To the reader: each result here is what a machine-learned model estimates the named functional would give, not a calculation or measurement. Some random noise has been added.

The ML-estimated DFT (r2SCAN) number for the segregation energy (minimum dopant energy over interface sites minus its energy within the semiconductor) of an extra aluminum atom between lattice sites sitting between the TiSb film and the Si(001) surface (remark: an idealized interface) is about -2.58 eV.
Evaluating the energy of segregation (dopant at the optimal interface site minus dopant in the semiconductor) for interstitial gold at an interface site in the Sc3Si5/SiGe(110) stack (remark: an idealized interface) with ML-estimated DFT (r2SCAN) gives -2.9 eV.
For the Eb for neutral defects (positive = bound) of a pair made of O at an interstitial site and substitutional Ta on the Ga site in zinc-blende gallium(III) antimonide (F4̄3m, cubic), ML-estimated hybrid DFT (HSE06) yields 2.82 eV.
The ML-estimated r2SCAN+rVV10 functional places the work of adhesion (energy per area to part the interface into relaxed surfaces, leaving the impurity where the energy is lower) for the W(110)/Al2SiO5(001) stack with a sheet density of 9.8e14 hydrogen atoms per cm² between the layers (remark: this method failed a lab check: a work of adhesion's change between two substrates) at 0.8 J m-2.
In the case of the interface between Sn(100) and LiTaO3(10-10) containing chlorine at a coverage of 0.69 ML (remark: not checked against measurements), the relaxed film-substrate work of separation from ML-estimated DFT (r2SCAN) is 0.1 J m-2.
